Machine-learning estimates, not calculations

- ZrO2, W interstitial [+4], monoclinic: ML-r2SCAN kinetic barrier to long-range diffusion 2.41 eV
- InGaZnO4 (P2/m), La_In substitution paired with a La_In substitution, an ordered alloy: ML-estimated HSE06 stabilization energy of the pair in La_In(0) + La_In(+1) → La_In–La_In(+1) 0.12 eV
- LaAlO3 (R-3c), Cr interstitial [+1], rhombohedral: surrogate r2SCAN activation energy for migration 1.79 eV
- wurtzite BeO, O vacancy beside Cl on the O site: surrogate HSE06 binding energy (positive if they attract) (Cl_O(+1) + v_O(-1) → Cl_O–v_O(0)) 1.86 eV
- tungstenite (WS2) (P63/mmc), C_S-Si_W pair: ML-predicted HSE06 (remark: shallow levels aren't counted) location of ε(0/-1) above the valence band edge 0.36 eV
- θ-Al2O3, nearest-neighbor pair of W replacing an Al atom and a Si atom occupying an Al site: ML-estimated HSE06 binding energy associated with Si_Al(+1) + W_Al(+2) → Si_Al–W_Al(+3) -0.86 eV
- MoS2 (P63/mmc), vanadium migration by the interstitial mechanism, bulk 2H, charge +2: surrogate r²SCAN migration barrier 1.42 eV
- Si, interstitial In in charge state 0, diamond-cubic: ML-estimated r2SCAN energy barrier for diffusion (excluding formation) 1.13 eV
- tetragonal SrTiO3 (I4/mcm), complex of substitutional iron on the strontium sublattice and substitutional tungsten on the strontium sublattice: estimated HSE06 (remark: shallow levels aren't counted) transition level above valence band (+4/+3) 1.83 eV
- ZB InP, O on the P sublattice and As at a site normally held by In side by side: ML-predicted HSE06 complex binding energy with E_F at the valence band's top -0.3 eV
- cubic Y2O3 (Ia-3), Sb on Y's site next to Zr on Y's site: estimated HSE06 (remark: shallow levels aren't counted) transition level above valence band (+3/+1) 2.96 eV
- anatase TiO2, substitutional Ba on the Ti sublattice next to C in place of one O atom: ML-HSE06 binding energy (positive if they attract) (Ba_Ti(-2) + C_O(+2) → Ba_Ti–C_O(0)) 1.05 eV
- SnO (P4/nmm), W migration by the interstitial mechanism, tetragonal, charge +1: estimated HSE06 kinetic barrier to long-range diffusion 1.18 eV
- CuAu-I ordered InGaAs2 (P-4m2), B on Ga's site next to Na on In's site, an ordered alloy: surrogate HSE06 binding energy for B_Ga(0) + Na_In(0) → B_Ga–Na_In(0) 0.23 eV
- α-quartz SiO2, nearest-neighbour configuration of substitutional C on the Si site and interstitial N: ML-estimated HSE06 pair binding energy (C_Si(0) + N_i(-1) → C_Si–N_i(-1)) 1.22 eV
- hexagonal GeO2, single Cl atom replacing O as a nearest neighbour of Cl substituting for O: ML-estimated HSE06 (remark: shallow levels aren't counted) transition level above valence band (+2/+1) 4.36 eV
- ZnTe (F-43m), interstitial aluminum diffusion, zinc-blende, charge +3: ML-predicted r2SCAN migration enthalpy 1.19 eV
- C (Fd-3m), Al on the C sublattice and a single F interstitial side by side: ML-HSE06 (remark: shallow levels aren't counted) transition level below conduction band (0/-1) 3.62 eV
- Si2N2O (Cmc21), complex of La occupying one Si site and O occupying one N site at nearest-neighbour separation: ML-predicted HSE06 defect-pair binding energy for La_Si(0) + O_N(+1) → La_Si–O_N(+1) 1.56 eV
- bixbyite Sc2O3, nearest-neighbour configuration of P on the O sublattice and Zr at a site normally held by Sc: ML-HSE06 (remark: shallow levels aren't counted) ε(+2/0) − E_V 2.38 eV
- rock-salt MgO, Be on Mg's site next to interstitial O: ML-predicted HSE06 fixed-charge binding energy for Be_Mg(0) + O_i(-2) → Be_Mg–O_i(-2) 1.23 eV
- AlAs, +1 state of P_As bound to a nearest-neighbour As vacancy, zinc-blende: ML-predicted r2SCAN energy barrier for diffusion (excluding formation) 2.5 eV
- zinc-blende SiGe, H_i defect and an interstitial Li atom on neighbouring sites, an ordered alloy: ML-HSE06 binding energy for H_i(+1) + Li_i(+1) → H_i–Li_i(+2) -0.19 eV
- Au (Fm-3m), substitutional Cr on the Au sublattice diffusing with a Au vacancy, fcc: ML-r2SCAN activation energy for migration 0.63 eV